Predictions of a model fitted to DFT (not first-principles results)

Task: estimate the ML-r2SCAN+SOC result for ordered Sr0.25Ca0.75Cl2 (R-3m, No. 166).
Answer: CB spin-splitting coefficient α 0.0000 eV Å

Q: What does ML-r2SCAN+SOC give for K2TiOSe2 (P2_1/c, No. 14)?
A: The CB spin-splitting coefficient α is 0.0000 eV Å.